# Predictions of a model fitted to DFT for known or invented materials

La₂Fe₃NiSb₃Ir₄Rh₂ (Cm, #8) | ML-DFT (r2SCAN) | shear modulus 55 GPa
amorphous SiO₂/HfO₂ with a mixed-oxide dipole layer (75% Yb, 25% C) | ML-DFT (r2SCAN) (remark: a learned potential made the glass; this method failed a lab check; the HfO2 is largely crystalline) | threshold shift -0.264 V
Ca₂Gd₈TaGe₂AuO₂₂(022̄1) surface (R3, #146) | ML-DFT (r2SCAN) | ionization potential 5.43 eV
Fr3Sc8Zr4O8N8 (P321) | ML-DFT (r2SCAN) | formation energy -2.60 eV/atom
MoAl₂InO₆(0001) surface (P3̄m1, #164), from the bulk band edges | ML-DFT (r2SCAN) | ionization potential 5.07 eV
K3AcU2O9 (P-3m1) | ML-hybrid DFT (HSE06) | electronic permittivity 3.67
V4MnBi3 (P4/mmm), (201) surface | ML-DFT (r2SCAN) | work function 4.11 eV
Al₀.₄Se₀.₃₈Sb₀.₁₄S₀.₀₈ glass | ML-DFT (r2SCAN) (remark: a learned potential made the glass) | static dielectric constant 12.3